Surrogate-model predictions

Formula; Functional; Work of separation per unit area [J/m^2]
Au (111) (Fm-3m)/CoPt (101) (P4/mmm) junction; ML-predicted r2SCAN+rVV10; 2.78
PdS (101) (P4_2/m)/CdF2 (110) (Fm-3m) junction; ML-predicted r2SCAN+rVV10; 0.76